Estimated by a model fitted to DFT

According to ML-r2SCAN+rVV10, Cu3Au(111) on WSi-ended W5Si3(110) (W5Si3 structure) (remark: this method has passed no lab check, and failed one on pairs that react) has a separation work of 3.69 J/m2.
According to ML-r2SCAN+rVV10, the NdSe(100)/WN(0001) interface has an ideal work of separation (W_sep) of 3.45 J/m2.
According to ML-r2SCAN+rVV10, the LaYO₃(110)/K₃As(0001) interface has an ideal work of separation (W_sep) of 1.11 J/m2.
At the ML-r2SCAN+rVV10 level, the V₃Ge(100)/MgAu(100) interface shows an ideal work of separation (W_sep) of 3.12 J/m2.
At the ML-r2SCAN+rVV10 level, the ThN(111)/Cr₃Si(100) interface shows an ideal work of separation (W_sep) of 3.79 J/m2.
According to ML-r2SCAN+rVV10, the ZrW₂(110)/NdAlO₃(11-20) interface (remark: this method failed a lab check: work of separation) has an ideal work of separation (W_sep) of 2.62 J/m2.
At the ML-r2SCAN+rVV10 level, the Ti₂InN(0001)/CaCl₂(100) interface (remark: this method failed a lab check: work of separation) shows an ideal work of separation (W_sep) of 1.14 J/m2.
According to ML-r2SCAN+rVV10, P63/mmc Ru(0001) on Pm-3n Nb3Au(100) has an ideal work of separation (W_sep) of 4.94 J/m2.
At the ML-r2SCAN+rVV10 level, the KErS₂(0001)/hexagonal ZnS(0001)A interface shows an ideal work of separation (W_sep) of 0.38 J/m2.
According to ML-r2SCAN+rVV10, the InTe(111)/AgGaTe₂(101) interface (remark: this method failed a lab check: work of separation) has an ideal work of separation (W_sep) of 0.6 J/m2.
According to ML-r2SCAN+rVV10, Fm-3m Ca(110) on I4/mcm Co2B(101) has an ideal work of separation (W_sep) of 2.75 J/m2.
According to ML-r2SCAN+rVV10, the body-centered cubic W(100)/AgScSe₂(10-12) interface (remark: this method failed a lab check: work of separation) has an ideal work of separation (W_sep) of 2.39 J/m2.
According to ML-r2SCAN+rVV10, P-4m2 CdZnTe2(100) [zincblende (110)] on P-4m2 InGaSb2(100) [zincblende (110)] has an ideal work of separation (W_sep) of 0.98 J/m2.
At the ML-r2SCAN+rVV10 level, P63/mmc Nb4AlC3(0001) on R-3 MgPdF6(11-20) (remark: this method failed a lab check: work of separation) shows an ideal work of separation (W_sep) of 5.22 J/m2.
At the ML-r2SCAN+rVV10 level, the HfC(100)/Ir₃Si(101) interface shows an ideal work of separation (W_sep) of 3.37 J/m2.
According to ML-r2SCAN+rVV10, a film of Ga(010) on shcherbinaite-structured V₂O₅(001) (remark: this method failed a lab check: a work of adhesion's change between two substrates) has a separation work of 0.99 J/m2.
At the ML-r2SCAN+rVV10 level, Fm-3m Rb2O(111) on R-3m AgScO2(0001) shows an ideal work of separation (W_sep) of 1.66 J/m2.
According to ML-r2SCAN+rVV10, the Ti₂Se(100)/TaSi₂(10-10) interface has an ideal work of separation (W_sep) of 3.59 J/m2.
At the ML-r2SCAN+rVV10 level, the Ti₂O(01-11)/CuBr(110) interface (remark: this method failed a lab check: work of separation) shows an ideal work of separation (W_sep) of 1.72 J/m2.
At the ML-r2SCAN+rVV10 level, the Rh(100)/Ba₃P₂O₈(01-15) interface (remark: this method failed a lab check: work of separation) shows an ideal work of separation (W_sep) of 1.2 J/m2.
At the ML-r2SCAN+rVV10 level, the ZrSi(010)/TiC(100) interface shows an ideal work of separation (W_sep) of 2.32 J/m2.
According to ML-r2SCAN+rVV10, the Ti₂AlC(0001)/V₃Sn(111) interface has an ideal work of separation (W_sep) of 4.04 J/m2.
According to ML-r2SCAN+rVV10, the Ru₅Si₃(110)/BP(110) interface (remark: this method failed a lab check: work of separation) has an ideal work of separation (W_sep) of 3 J/m2.
According to ML-r2SCAN+rVV10, the HfSiS(001)/MgTiO₃(10-14) interface (remark: this method failed a lab check: work of separation) has an ideal work of separation (W_sep) of 0.39 J/m2.
According to ML-r2SCAN+rVV10, the TiAl₃(001)/SrHg(100) interface has an ideal work of separation (W_sep) of 2.34 J/m2.
At the ML-r2SCAN+rVV10 level, the NbSb₂(10-1)/Al₂TiO₅(010) interface (remark: this method failed a lab check: work of separation) shows an ideal work of separation (W_sep) of 0.62 J/m2.
According to ML-r2SCAN+rVV10, the HfIr₃(111)/Ta₂C(0001) interface has an ideal work of separation (W_sep) of 6.1 J/m2.
At the ML-r2SCAN+rVV10 level, the MgB₄(001)/BaO₂(110) interface shows an ideal work of separation (W_sep) of 0.83 J/m2.
According to ML-r2SCAN+rVV10, the ZrGe(110)/ZnSe(110) interface (remark: this method failed a lab check: work of separation) has an ideal work of separation (W_sep) of 1.1 J/m2.
At the ML-r2SCAN+rVV10 level, Pnma Sr2Ge(010) on Fm-3m Li2Te(111) shows an ideal work of separation (W_sep) of 0.71 J/m2.
According to ML-r2SCAN+rVV10, Ni(111) on Ta3N5(110) (pseudobrookite structure) (remark: this method failed its lab check) has a separation work of 2.25 J/m2.
According to ML-r2SCAN+rVV10, the Ca(110)/Ir₄Si₅(001) interface has an ideal work of separation (W_sep) of 2.32 J/m2.